compound, symmetry, theory, result
CuMoO4, Imma, ML-r2SCAN+U, conduction-band effective mass 9 m₀
Cu6GeS8W, F-43m, ML-DFT-r2SCAN, effective mass of a hole (m*_h) 1.2 m₀